Learned estimates of DFT results for materials that may not exist (not first-principles results).

## Ta2NiGa3 (Fmmm)
ML-DFT (r2SCAN) results
R(550 nm): 49.1 %